Rough figures, taken from calculations and perturbed at random

crystal, case, theory, remark, binding energy associated with S_O(+4) + O_i(0) → S_O–O_i(+4) [eV]
monoclinic HfO2, S_O-O_i complex, approximate HSE06, S_O–O_i(+4) has rearranged away from the named sites, 3.42